Machine-learning estimates, not calculations

Compound  Method  Remark  Work of separation [J/m²]
β-Co(110) on top of orthorhombic GeF₂(101)  ML-predicted r2SCAN+rVV10  this method failed a lab check: work of separation  1.51
rhombohedral SrSn₂As₂(0001) on top of trigonal CaCd₂Sb₂(0001)  ML-predicted r2SCAN+rVV10  this method failed a lab check: work of separation  0.46
orthorhombic BaPd(010) on top of cubic PbS(110)  ML-predicted r2SCAN+rVV10  this method failed a lab check: work of separation  1.01
I41/amd YSi2(001) on Cmcm Pd3Te2(010)  ML-predicted r2SCAN+rVV10  -  2.62